monoclinic BaGeP2 [C2/c] | ML-DFT-r2SCAN | electron density-of-states effective mass 0.75 m₀
LiYCl6 [C2/m] | ML-r2SCAN+rVV10 | electron density-of-states effective mass 4.9 m₀
PoTeSe [P212121] | ML-DFT-r2SCAN | electron density-of-states effective mass 0.45 m₀
orthorhombic Ra4RhIr2O10 [Cmc2_1] | ML-DFT-r2SCAN | electron density-of-states effective mass 7.5 m₀
monoclinic BiInBr4 [C2/m] | ML-r2SCAN+rVV10 | electron density-of-states effective mass 0.65 m₀
monoclinic MoAs2O6 [C2/c] | ML-r2SCAN+U | electron density-of-states effective mass 5.9 m₀
monoclinic ZrO(SeO4) [C2/c] | ML-DFT-r2SCAN | electron density-of-states effective mass 1.75 m₀
monoclinic SrEr2Hf3O10 [P2_1/m] | ML-DFT-r2SCAN | electron density-of-states effective mass 0.96 m₀
GaTaO4 [Pbcn] | ML-DFT-r2SCAN | electron density-of-states effective mass 1.41 m₀
tetragonal Na2NiIr2S6 [P4_2/mnm] | ML-DFT-r2SCAN | electron density-of-states effective mass 2.45 m₀
triclinic DyTi2VO6 [P1] | ML-r2SCAN+U | electron density-of-states effective mass 6.7 m₀
tetragonal CsKLi2Se2 [P4mm] | ML-r2SCAN+rVV10 | electron density-of-states effective mass 0.31 m₀